Estimates, from a fitted model

For each compound: ML-estimated high-frequency dielectric constant; ML-estimated bandgap [eV]
Al0.3485La0.0615In0.03Ga0.56N | 4.9 3.7
RuSe0.5S1.47 | 14 1.2
Mg0.97Zn0.03P2 | 6.7 2.1
europium(II) bromide | 3.3 3.5
I3 O9 Y1 | 4.1 4.3
F5 Mg1 Rh1 | 2.5 3.3
Ga1 O3 Yb1 (Pnma) | 4.1 3.6
Fe4P5O13 | 3.0 3.1
Ge2Sb2SeO4 | 7.1 2.0
Br1 K3 O4 Te1 | 2.5 3.9
Ca1 Cu2 S4 Sn1 | 6.2 1.9
Y0.082Al0.328In0.05Ga0.54N | 4.9 3.6
FeTe0.93S0.07 | 13 0.54
Ga0.056Al0.224In0.04B0.68N | 4.2 5.1
H1 N3 | 2.8 5.2
GdCrS3 | 10 1.1
Al0.12Ga0.38In0.5As0.5Sb0.5 | 13 0.58
Cs3CeF7 | 2.2 4.4
Dy2 S7 Ti2 | 11 0.79
Br9 Fe2 Li3 | 4.1 2.1
Cs1 Sb4 Te6 (C2/m) | 26 0.50
ErScO3 | 4.1 5.9